# Properties predicted by machine learning for real and hypothetical materials

ML-r2SCAN meta-GGA predicts that N and Rh on each other's sites in Mn6BPt3Rh4N8 in Fd-3m (charge: 0) has a ΔE for site exchange of a nearby atom pair of 4.5 eV.

ML-r2SCAN meta-GGA predicts that the interchange of one Ag atom and one V atom in tetragonal Ag2Pt9V in P4/mmm (charge: 0) has a ΔE for site exchange of a nearby atom pair of -0.1 eV.

ML-r2SCAN+rVV10 predicts that the interchange of one Zn atom and one Rb atom in tetragonal ZnRbSb in P4/nmm (charge: 0) has a ΔE for site exchange of a nearby atom pair of 2.7 eV.

ML-r2SCAN+U gives the interchange of one Gd atom and one Ru atom in tetragonal Ru2Gd2O7 in I41/a (charge: 0) a ΔE for site exchange of a nearby atom pair of 3.0 eV.

ML-r2SCAN meta-GGA predicts that Si and Zr on each other's sites in Zr3Si in P63/mmc (charge: 0) has a ΔE for site exchange of a nearby atom pair of 2.1 eV.

ML-r2SCAN meta-GGA gives the interchange of one Ce atom and one Zr atom in cubic CeFeZr in F-43m (charge: 0) a ΔE for site exchange of a nearby atom pair of -0.1 eV.

ML-r2SCAN meta-GGA gives Bi and Zn on each other's sites in La6ZnBi2 in Amm2 (charge: 0) a ΔE for site exchange of a nearby atom pair of 0.5 eV.

ML-r2SCAN+rVV10 gives the interchange of one Sn atom and one Sr atom in tetragonal Sn2Sr3 in P43212 (charge: 0) a ΔE for site exchange of a nearby atom pair of 3.2 eV.

ML-r2SCAN+rVV10 predicts that Hf and Cr on each other's sites in HfCr2O8 in P-31c (charge: 0) has a ΔE for site exchange of a nearby atom pair of 3.1 eV.

ML-r2SCAN meta-GGA predicts that Sb and Ta on each other's sites in SbTa7O19 in P-6c2 (charge: 0) has a ΔE for site exchange of a nearby atom pair of 0.8 eV.

ML-r2SCAN meta-GGA predicts that the interchange of one B atom and one Te atom in orthorhombic Te3B in Pnma (charge: 0) has a ΔE for site exchange of a nearby atom pair of 3.3 eV.

ML-r2SCAN meta-GGA predicts that the interchange of one Ga atom and one Co atom in tetragonal GaCoP2 in I-42d (charge: 0) has a ΔE for site exchange of a nearby atom pair of 0.9 eV.

ML-r2SCAN+rVV10 gives the interchange of one Sb atom and one La atom in anti-Th3P4-type La4Sb3 (charge: 0) a ΔE for site exchange of a nearby atom pair of 4.5 eV.

ML-r2SCAN meta-GGA gives the interchange of one Mg atom and one Sc atom in cubic MgPd2Sc in Fm-3m (charge: 0) a ΔE for site exchange of a nearby atom pair of 0.3 eV.

ML-r2SCAN meta-GGA gives Ge and Cu on each other's sites in Cu2Ni5GeB2 in P4/mbm (charge: 0) a ΔE for site exchange of a nearby atom pair of 1.2 eV.

ML-r2SCAN+U gives the interchange of one Y atom and one Ru atom in rhombohedral RuY3O6 in R-3 (charge: 0) a ΔE for site exchange of a nearby atom pair of 1.6 eV.